| crystal | space group | case | theory | remark | result |
|---|---|---|---|---|---|
| amorphous Ta0.6La0.4O2.1 on 4H-SiC | - | - | ML-r²SCAN with hybrid band edges | a learned potential made the glass; this method failed a lab check | conduction-band edge of Ta₀.₆La₀.₄O₂.₁ above that of 4H-SiC 0.40 eV |
| BaLa₂TiN₄ | No. 63 | - | ML-DFT-r2SCAN | - | estimated Eg 1.38 eV |
| Pd(111)–GaPO₄(01−12) interface | - | - | ML-r²SCAN+rVV10 | this method failed a lab check | interfacial cleavage energy 0.91 J m-2 |
| MgSb₂O₅ | No. 2 | - | ML-DFT-HSE06 | - | estimated Eg 3.20 eV |
| PtAl/a-Al₂O₃ interface | - | - | ML-DFT-r2SCAN | a learned potential made the glass | unrelaxed work of adhesion 1.73 J m-2 |
| Pb(111)–CoSi₂(110) interface | - | - | ML-r²SCAN+rVV10 | this method failed a lab check | interfacial cleavage energy 1.57 J m-2 |
| Zn₁₉Te₄S₁₅ | No. 1 | temp. 300 K | ML-r²SCAN+rVV10 | - | phonon thermal conductivity of the isotopically pure crystal 11.9 W/m·K |
| CsK₂LiGe₂Si₂ | No. 8 | - | ML-DFT-PBEsol | - | estimated Eg 1.28 eV |
| La₂As₂Ge | No. 8 | - | ML-DFT-r2SCAN | - | G-modulus 38.9 GPa |
| SbNiPt | No. 44 | - | ML-DFT-r2SCAN | - | B0 163 GPa |
| SbNiO(AsO₄) | No. 2 | - | ML-r²SCAN+U and HSE06 | - | ε(0) 11.1 |
| Mg₉TiCo₂Bi₃ | No. 6 | - | ML-r²SCAN+rVV10 | - | estimated Eg 0.00 eV |
| YBi₇V₂₄O₇₂ | No. 5 | - | ML-DFT-r2SCAN | - | isotopically pure average lattice thermal conductivity at 300 K (r2SCAN, BTE) 0.88 W/m·K |
| AlₓGa₁₋ₓP (x = 0.8125)/Al₀.₃₇₅Ga₀.₆₂₅As₀.₂₅P₀.₇₅ heterojunction on GaP(001) | - | - | ML-HSE06 with spin–orbit coupling | this method failed a lab check | valence-band edge of Al₀.₈₁₂₅Ga₀.₁₈₇₅P above that of Al₀.₃₇₅Ga₀.₆₂₅As₀.₂₅P₀.₇₅ -0.49 eV |
| ZnMgO(SeO3)2 | P21/c | - | ML-r²SCAN+U | without LO-TO splitting | highest optical phonon frequency at Γ 952 1/cm |
| LiSnAsS₄ | No. 14 | point defect Sᵢ, growth conditions giving the lowest defect formation energy | ML-r²SCAN with HSE06 band edges | further charges may be stable | formation energy ΔEf with the Fermi level at the center of the bandgap 0.86 eV |
| LaPaO₄ | No. 166 | temperature: 300 | ML-DFT-r2SCAN | - | isotopically pure average lattice thermal conductivity at 300 K (r2SCAN, BTE) 8.7 W/m·K |
| CaY7Ga11Ag3Au2 | P1 | - | ML-DFT-r2SCAN | - | formation energy per atom -0.65 eV per atom |
| amorphous Si₀.₃₀₈B₀.₃₄₆N₀.₃₄₆:H (48 at.% H, ρ = 2.242 g/cm³) | - | - | ML-r²SCAN+rVV10 | a learned potential made the glass | ΔE_form -0.24 eV per atom |
| LaRhGa | Pnma | (001) surface | ML-DFT-r2SCAN | - | specific surface energy 1.20 J m-2 |
| Bi₂Te₃ | No. 165 | (0001) face | ML-r²SCAN+rVV10 | - | ionization potential 5.56 eV |
| amorphous AlSiScON (17.6 at.% Al, 15 at.% Si, 5.8 at.% Sc, 54.9 at.% O and 6.8 at.% N) | - | - | ML-DFT-r2SCAN | a learned potential made the glass | estimated bandgap energy with band tails included 3.58 eV |
| Pnma LaRhO3(100) on Pm-3m TbMg(110), fit 2 | - | - | ML-r²SCAN+rVV10 | this method failed a lab check | work of separation (WoS) 4.67 J m-2 |
| MgAl₂GeAs₄ | No. 7 | - | ML-r²SCANh | without LO-TO splitting | highest optical phonon frequency at Γ 363 1/cm |